Surrogate-model predictions

1. 2H-tungsten diselenide, substitutional Al impurity at the W site neighboring a substitutional Sn impurity at the W site (AlW–SnW): ML-HSE06 hybrid DFT association energy for Al_{W}⁰ + Sn_{W}⁰ ⇌ (Al_{W}–Sn_{W})⁰ (> 0 is attractive) 0.32 eV
2. HfZrO4 (Pc), Li on Zr's site next to Si on Hf's site, an ordered alloy: ML-estimated HSE06 hybrid DFT association energy for neutral defects (> 0 is attractive) 1.2 eV
3. wurtzite AlN (P63mc), Fe on Al's site next to Sc on Al's site: ML-HSE06 hybrid DFT association energy for n-type limit, EF = Ec (> 0 is attractive) 0.16 eV
4. C-type yttrium oxide, substitutional Ca impurity at the Y site neighboring a substitutional Ta impurity at the Y site (CaY–TaY): ML-HSE06 hybrid DFT association energy for Ca_{Y}⁻¹ + Ta_{Y}⁺² ⇌ (Ca_{Y}–Ta_{Y})⁺¹ (> 0 is attractive) 0.68 eV
5. zinc-blende ZnS, substitutional Ca impurity at the Zn site neighboring the Cl interstitial (Ca_{Zn}–Clᵢ): estimated HSE06 hybrid DFT association energy for Ca_{Zn}⁰ + Clᵢ⁺¹ ⇌ (Ca_{Zn}–Clᵢ)⁺¹ (> 0 is attractive) 0.37 eV
6. β-gallium oxide (#12), substitutional Mo impurity at the Ga site neighboring a substitutional Y impurity at the Ga site (MoGa–YGa): ML-predicted HSE06 hybrid DFT association energy for Fermi level at the host's own trapped hole's level (> 0 is attractive) 0.02 eV
7. baddeleyite-type hafnium oxide, substitutional K impurity at the Hf site neighboring the N interstitial (K_{Hf}–Nᵢ): ML-predicted HSE06 hybrid DFT association energy for K_{Hf}⁰ + Nᵢ⁺² ⇌ (K_{Hf}–Nᵢ)⁺² (> 0 is attractive) 1.77 eV
8. diamond-cubic germanium (#227), substitutional N impurity neighboring a substitutional Zn impurity (NGe–ZnGe): ML-HSE06 hybrid DFT association energy for N_{Ge}⁺¹ + Zn_{Ge}⁻² ⇌ (N_{Ge}–Zn_{Ge})⁻¹ (> 0 is attractive) 1.41 eV
9. low quartz (silica), Cu interstitial neighboring a native O interstitial (Cuᵢ–Oᵢ): ML-estimated HSE06 hybrid DFT association energy for Cuᵢ⁻¹ + Oᵢ⁻² ⇌ (Cuᵢ–Oᵢ)⁻³ (> 0 is attractive) -0.59 eV
10. 4H-silicon carbide, substitutional N impurity at the Si site neighboring the O interstitial (N_{Si}–Oᵢ): ML-HSE06 hybrid DFT association energy for N_{Si}⁺¹ + Oᵢ⁰ ⇌ (N_{Si}–Oᵢ)⁺¹ (> 0 is attractive) 1.4 eV
11. zincite (zinc oxide), substitutional I impurity at the O site neighboring the Fe interstitial (I_{O}–Feᵢ): surrogate HSE06 hybrid DFT association energy for I_{O}⁺¹ + Feᵢ⁺² ⇌ (I_{O}–Feᵢ)⁺³ (> 0 is attractive) -0.98 eV
12. zinc-blende gallium phosphide (#216), substitutional Be impurity at the Ga site neighboring a substitutional In impurity at the Ga site (BeGa–InGa): ML-predicted HSE06 hybrid DFT association energy for Be_{Ga}⁻¹ + In_{Ga}⁰ ⇌ (Be_{Ga}–In_{Ga})⁻¹ (> 0 is attractive) 0.05 eV
13. bixbyite In2O3 (Ia-3), Be on In's site next to Zr on In's site: ML-HSE06 hybrid DFT association energy for EF = Ev + Eg/2 (> 0 is attractive) 0.52 eV
14. rhombohedral lanthanum aluminate (#167), substitutional C impurity at the La site neighboring a substitutional Ga impurity at the Al site (CLa–GaAl): estimated HSE06 hybrid DFT association energy for C_{La}⁻¹ + Ga_{Al}⁰ ⇌ (C_{La}–Ga_{Al})⁻¹ (> 0 is attractive) 0.19 eV
15. cubic CaF₂ (calcium fluoride) (#225), substitutional Al impurity at the Ca site neighboring a Ca monovacancy (AlCa–VCa): ML-estimated HSE06 hybrid DFT association energy for Al_{Ca}⁺¹ + V_{Ca}⁻¹ ⇌ (Al_{Ca}–V_{Ca})⁰ (> 0 is attractive) 0.81 eV
16. wurtzite GaN (P63mc), interstitial Be next to interstitial N: surrogate HSE06 hybrid DFT association energy for Beᵢ⁺² + Nᵢ⁺¹ ⇌ (Beᵢ–Nᵢ)⁺³ (> 0 is attractive) -0.85 eV